Output of a DFT surrogate for materials that may not exist (not first-principles results):

ML-r2SCAN+rVV10 with HSE06 band edges gives a Te_{i} center in SiTeS (space group No. 14) (at the chemical potential limit most favorable to the defect) (remark: further charges may be stable) a formation energy ΔEf with the Fermi level at the center of the bandgap of 1.15 eV. ML-r2SCAN+rVV10 with HSE06 band edges gives O on As's site in Cd2SnSiAs4 (space group I-4) (in the growth that favours it most) (remark: further charges may be stable) a formation energy ΔEf with the Fermi level at the center of the bandgap of 2.48 eV. ML-r2SCAN+rVV10 with HSE06 band edges predicts that a S_{i} center in SnSiS3 (space group No. 14) (at the chemical potential limit most favorable to the defect) (remark: further charges may be stable) has a formation energy ΔEf with the Fermi level at the center of the bandgap of 1.23 eV. an ML model of the study of a defect (r2SCAN+rVV10, against HSE06's band edges) predicts that a Li_{i} center in Ag2HgGeTe2S2 (space group No. 5) (remark: further charges may be stable) has an E_f(defect) at EF = (EV + EC)/2 for the most favorable chemical potentials of 0.52 eV. an ML model of the study of a defect (r2SCAN+rVV10, against HSE06's band edges) gives a Pm_{La} center in Ba3La2Sb4 (space group No. 146) (remark: further charges may be stable) an E_f(defect) at EF = (EV + EC)/2 for the most favorable chemical potentials of 0.14 eV. ML-r2SCAN+rVV10 with HSE06 band edges predicts that a V_{Cu} center in Cu2SiTe4 (space group No. 62) (at the chemical potential limit most favorable to the defect) (remark: further charges may be stable) has a formation energy ΔEf with the Fermi level at the center of the bandgap of 0.14 eV. an ML model of the study of a defect (r2SCAN+rVV10, against HSE06's band edges) gives a P_{Si} center in Ag2MgSiTe4 (space group No. 121) (remark: further charges may be stable) an E_f(defect) at EF = (EV + EC)/2 for the most favorable chemical potentials of 1.57 eV. ML-r2SCAN with HSE06 band edges predicts that a Gd_{Mg} center in BaMgAsF (space group No. 129) (at the chemical potential limit most favorable to the defect) (remark: further charges may be stable) has a formation energy ΔEf with the Fermi level at the center of the bandgap of 0.65 eV.